ML estimates for known or invented materials (not simulated directly)

ML-r²SCAN run on amorphous silicon boron aluminum oxynitride (Si0.56B0.29Al0.15O1.526N0.17) (remark: a learned potential made the glass) finished: static k value = 4.34
ML-r²SCAN run on amorphous silicon-carbon-hydrogen (28 at.% Si, 56 at.% C and 16 at.% H, 2.476 g/cm3) (remark: a learned potential made the glass) finished: static k value = 11.5
ML-r²SCAN run on amorphous Si0.51Sr0.25B0.14Zr0.1O1.68 (remark: a learned potential made the glass) finished: static k value = 7.7
ML-r²SCAN run on amorphous Al0.43Si0.37P0.2O1.89 (remark: a learned potential made the glass) finished: static k value = 4.89
ML-r²SCAN run on amorphous Si0.43La0.36B0.21O1.72 (remark: a learned potential made the glass) finished: static k value = 11.0
ML-r²SCAN run on amorphous Ta0.61Y0.27Ti0.12O2.17 (remark: a learned potential made the glass) finished: static k value = 19.8
ML-r²SCAN run on amorphous Se0.41Lu0.37In0.22 (remark: a learned potential made the glass) finished: static k value = 19.4
ML-r²SCAN run on amorphous Ti39La31Nb17Ag13 oxide (remark: a learned potential made the glass) finished: static k value = 25.1
ML-r²SCAN run on amorphous Ge0.75Pb0.25O1.75 (remark: a learned potential made the glass) finished: static k value = 9.9
ML-r²SCAN run on amorphous Si0.73La0.23Zn0.04O1.84 (remark: a learned potential made the glass) finished: static k value = 8.1
ML-r²SCAN run on amorphous Sn0.65Te0.28Si0.07Ox (remark: a learned potential made the glass) finished: static k value = 14.5
ML-r²SCAN run on amorphous Ir0.55Ge0.45 (2.551 g/cm3) (remark: a learned potential made the glass) finished: static k value = 17.5
ML-r²SCAN run on amorphous Hf0.43B0.42La0.15O1.71 (remark: a learned potential made the glass) finished: static k value = 13.5
ML-r²SCAN run on amorphous Te0.4As0.27Si0.26Sb0.07 (remark: a learned potential made the glass) finished: static k value = 15.4
ML-r²SCAN run on amorphous Al0.4Hf0.37Zr0.23O1.8 (remark: a learned potential made the glass) finished: static k value = 16.2
ML-r²SCAN run on amorphous In91Ti9 oxide (remark: a learned potential made the glass) finished: static k value = 17.2
ML-r²SCAN run on amorphous Hf0.54Al0.23Sr0.13Zr0.1O1.75 (remark: a learned potential made the glass) finished: static k value = 16.1
ML-r²SCAN run on amorphous Zn0.67Si0.18W0.15O1.48 (remark: a learned potential made the glass) finished: static k value = 11.0
ML-r²SCAN run on amorphous Si22Sb10Te68 (remark: a learned potential made the glass) finished: static k value = 16.4
ML-r²SCAN run on amorphous silicon tungsten aluminum oxynitride (Si0.76W0.16Al0.08O0.848N0.848) (remark: a learned potential made the glass) finished: static k value = 8.0
ML-r²SCAN run on amorphous Ta–Ga–Zr–O (24.5 at.% Ta, 3.6 at.% Ga, 1.8 at.% Zr and 70.1 at.% O) (remark: a learned potential made the glass) finished: static k value = 17.5
ML-r²SCAN run on amorphous Zr0.65Al0.15Sr0.12Ba0.08O1.72 (remark: a learned potential made the glass) finished: static k value = 18.5
ML-r²SCAN run on amorphous Si0.6Al0.16P0.13Mg0.11O1.88 (remark: a learned potential made the glass) finished: static k value = 4.70
ML-r²SCAN run on amorphous Si-N (48 at.% N, balance Si, 2.403 g/cm3) (remark: a learned potential made the glass) finished: static k value = 9.4